Rough figures, taken from calculations and perturbed at random

{"formula": "beta-Si3N4", "case": "germanium–boron defect pair (Ge_Si–B_Si)", "xc": "approximate HSE", "pair binding energy for (B_Si-Ge_Si)⁻ formed from B_Si⁻ + Ge_Si⁰ (positive = bound) [eV]": -0.02}
{"formula": "wurtzite GaN", "sg": "P63mc", "case": "Fe on Ga's site next to Ge on Ga's site", "xc": "approximate HSE", "pair binding energy for Fermi energy at mid-gap (positive = bound) [eV]": 0.06}
{"formula": "alpha-quartz SiO2", "sg": "P3221", "case": "C on O's site next to N on O's site", "xc": "approximate HSE", "pair binding energy for neutral defects (positive = bound) [eV]": 2.28}
{"formula": "theta-Al2O3", "case": "vacancy–nitrogen defect pair (V_Al–N_O)", "xc": "approximate HSE", "remark": "N_O–v_Al can rearrange into a lower defect", "pair binding energy for (N_O-V_Al)⁰ formed from N_O⁺ + V_Al⁻ (positive = bound) [eV]": 3.68}
{"formula": "Ge", "case": "fluorine–sulfur defect pair (F_i–S_Ge)", "xc": "approximate HSE", "pair binding energy for (S_Ge-F_i)⁺ formed from S_Ge²⁺ + F_i⁻ (positive = bound) [eV]": 1.31}
{"formula": "ordered Hf0.5Zr0.5O2", "sg": "Pc", "case": "magnesium–fluorine defect pair (Mg_Hf–F_O), long-range-ordered alloy", "xc": "approximate HSE", "pair binding energy for (F_O-Mg_Hf)⁻ formed from F_O⁺ + Mg_Hf²⁻ (positive = bound) [eV]": 0.97}
{"formula": "monoclinic HfO2", "sg": "P2_1/c", "case": "fluorine–titanium defect pair (F_i–Ti_Hf)", "xc": "approximate HSE", "remark": "Ti_Hf–F_i can rearrange into a lower defect; F_i can rearrange into a lower defect", "pair binding energy for (Ti_Hf-F_i)²⁻ formed from Ti_Hf⁻ + F_i⁻ (positive = bound) [eV]": 0.16}
{"formula": "ZnO", "case": "aluminum–aluminum defect pair (Al_Zn–Al_Zn)", "xc": "approximate HSE", "pair binding energy for Fermi energy at mid-gap (positive = bound) [eV]": -0.75}
{"formula": "CuAu-I ordered InGaAs2", "sg": "P-4m2", "case": "S on As's site next to a vacancy of Ga, an ordered alloy", "xc": "approximate HSE", "remark": "v_Ga can rearrange into a lower defect", "pair binding energy for (S_As-V_Ga)²⁻ formed from S_As⁺ + V_Ga³⁻ (positive = bound) [eV]": 1.05}
{"formula": "4H-SiC", "sg": "P6_3mc", "case": "nitrogen–aluminum defect pair (N_C–Al_Si)", "xc": "approximate HSE", "pair binding energy for Fermi energy at the valence band edge (positive = bound) [eV]": 1.36}
{"formula": "tungstenite (WS2)", "sg": "P6_3/mmc", "case": "vacancy–oxygen defect pair (V_W–O_S)", "xc": "approximate HSE", "pair binding energy for (O_S-V_W)⁰ formed from O_S⁰ + V_W⁰ (positive = bound) [eV]": 0.2}
{"formula": "C", "sg": "Fd-3m", "case": "tin–oxygen defect pair (Sn_C–O_C)", "xc": "approximate HSE", "pair binding energy for (O_C-Sn_C)²⁺ formed from O_C²⁺ + Sn_C⁰ (positive = bound) [eV]": 2.79}